# Neural-network predictions for known or invented materials

Formula; Symmetry; System; Functional; Result
CoSn3; Pm-3m; (111) surface; ML-RPBE; COOH adsorption energy using the revised PBE functional of Hammer, Hansen and Nørskov -0.24 eV
CuBeGaSe3; Cc; (001) surface; ML-RPBE; adsorption energy of atomic hydrogen at the GGA-RPBE level 0.46 eV